Surrogate-model predictions

{"formula": "monoclinic HfO2", "sg": "No. 14", "case": "complex of a copper interstitial defect and a vanadium interstitial defect", "xc": "ML-predicted HSE06", "association energy for Cu_{i}^• + vanadium_{i}^••• → (Cu_{i}–vanadium_{i})^•••• (energy cost of separating the pair) [eV]": -0.21}